Estimated by a model fitted to DFT

Q: What does surrogate hybrid DFT (HSE06) give for Bi on Si's site next to N on C's site in 3C-SiC (F-43m)?
A: The binding energy (positive if they attract) (Bi_Si(+1) + N_C(+1) → Bi_Si–N_C(+2)) is -0.6 eV.

Task: estimate the ML-hybrid DFT (HSE06) result for C on O's site next to Re on Ga's site in beta-Ga2O3 (C2/m).
Answer: binding energy (positive if they attract) (C_O(0) + Re_Ga(+1) → C_O–Re_Ga(+1)) 0.96 eV